Surrogate-model predictions

estimated HSE06 run on rhombohedral AlLaO₃, Zn-for-La substitution paired with a Re-for-Al substitution (remark: shallow levels aren't counted) finished: (+2/+1) level relative to the valence band maximum = 2.45 eV
estimated HSE06 run on HfO2 (Pca21), Al on Hf's site next to interstitial Fe (remark: shallow levels aren't counted) finished: (+3/+2) level relative to the valence band maximum = 1.07 eV
ML-predicted HSE06 run on diamond (C), substitutional Be paired with substitutional Be (remark: shallow levels aren't counted) finished: (−2/−3) level relative to the valence band maximum = 4.95 eV
surrogate HSE06 run on zinc-blende ZnSe (F-43m, no. 216), Mg-for-Zn substitution paired with an As-for-Zn substitution (remark: shallow levels aren't counted) finished: (+1/0) level relative to the valence band maximum = 1.68 eV
ML-estimated HSE06 run on zinc-blende InP (F-43m), C on In's site next to Ga on P's site finished: binding energy of the complex ((C_In–Ga_P) (q = +1) formed from C_In (q = +1) + Ga_P (q = 0), > 0 is attractive) = 1.33 eV
surrogate HSE06 run on BN (F-43m, no. 216), Ptᵢ diffusion, zinc-blende, doubly positive finished: migration barrier = 1.98 eV
estimated HSE06 run on diamond cubic Si (Fd-3m), Au on Si's site next to Pt on Si's site finished: binding energy of the complex ((Au_Si–Pt_Si) (q = -1) formed from Au_Si (q = -1) + Pt_Si (q = 0), > 0 is attractive) = 1.59 eV
surrogate HSE06 run on β-Si₃N₄, C at an interstitial site paired with a Sc-for-Si substitution (remark: shallow levels aren't counted) finished: (+1/0) level relative to the valence band maximum = 1.64 eV
ML-HSE06 run on tetragonal TiSrO₃, vanadium at an interstitial site paired with a Si-for-Ti substitution finished: binding energy of the complex ((Si_Ti–vanadiumᵢ) (q = 0) formed from Si_Ti (q = 0) + vanadiumᵢ (q = 0), > 0 is attractive) = 0.19 eV
ML-predicted HSE06 run on α-quartz GeO₂ (P3₁21, no. 152), Na at an interstitial site paired with an In-for-Ge substitution finished: binding energy of the complex ((In_Ge–Naᵢ) (q = 0) formed from In_Ge (q = -1) + Naᵢ (q = +1), > 0 is attractive) = 0.97 eV
estimated HSE06 run on monoclinic ZrO₂ (P2₁/c, no. 14), W-for-Zr substitution paired with a Ca-for-Zr substitution finished: binding energy of the complex ((Ca_Zr–W_Zr) (q = 0) formed from Ca_Zr (q = -2) + W_Zr (q = +2), > 0 is attractive) = 1.1 eV
estimated HSE06 run on anatase TiO₂ (I4₁/amd, no. 141), N-for-O substitution paired with a Li-for-Ti substitution finished: binding energy of the complex (Fermi level in the middle of the gap, > 0 is attractive) = 2.78 eV
surrogate HSE06 run on 4H-SiC, Na at an interstitial site paired with a S-for-C substitution (remark: shallow levels aren't counted) finished: (+3/+2) level's depth below the conduction band minimum = 1.23 eV
ML-predicted HSE06 run on zinc-blende GaP (F-43m, no. 216), Ni at an interstitial site paired with a Br-for-P substitution finished: binding energy of the complex (Fermi level at the conduction band minimum, > 0 is attractive) = 0.3 eV
ML-predicted HSE06 run on Al2O3 (R-3c), Nb migration by the vacancy mechanism, corundum, on Al's site, paired with a vacancy of Al, charge -1 finished: migration barrier = 2.8 eV
estimated HSE06 run on wurtzite GaN, C at an interstitial site paired with a Fe-for-Ga substitution (remark: shallow levels aren't counted) finished: (+1/0) level relative to the valence band maximum = 1.79 eV
surrogate HSE06 run on α-quartz SiO₂, Sr-for-Si substitution paired with a Be-for-Si substitution (remark: shallow levels aren't counted) finished: (−1/−2) level relative to the valence band maximum = 3.67 eV
ML-estimated HSE06 run on molybdenite (MoS₂) (P6₃/mmc, no. 194), Ni at an interstitial site paired with a C-for-Mo substitution finished: binding energy of the complex (Fermi level in the middle of the gap, > 0 is attractive) = 1.39 eV
estimated HSE06 run on 2H-WS2 (P63/mmc), C on S's site next to Ti on W's site finished: binding energy of the complex (Fermi level at the conduction band minimum, > 0 is attractive) = -1.15 eV
ML-estimated HSE06 run on 2H-WSe₂ (P6₃/mmc, no. 194), H at an interstitial site paired with a Sc-for-W substitution (remark: shallow levels aren't counted) finished: (0/−1) level relative to the valence band maximum = 0.31 eV
ML-predicted r²SCAN run on ZnTe (F-43m, no. 216), Crᵢ diffusion, zinc-blende, net charge 0 finished: migration barrier = 0.55 eV
ML-HSE06 run on α-SnO, K-for-Sn substitution paired with a B-for-Sn substitution finished: binding energy of the complex (Fermi level at the valence band maximum, > 0 is attractive) = 0.87 eV
ML-estimated HSE06 run on zincite (ZnO), Ni at an interstitial site paired with a Sn-for-Zn substitution finished: binding energy of the complex (neutral pair from neutral constituents, > 0 is attractive) = 0.54 eV
estimated r²SCAN run on MgO (Fm-3m), Se migration by the vacancy mechanism, rock-salt, on O's site, paired with a vacancy of O, charge +2 finished: migration barrier = 2.8 eV